Within ML-r2SCAN with HSE06's shift, amorphous 72.7TiO2-13.6Nb2O5-13.6SiO2 (mol%) (remark: a learned potential made the glass; this method failed a lab check) is found to have a predicted optical band gap (Tauc) of 4.12 eV.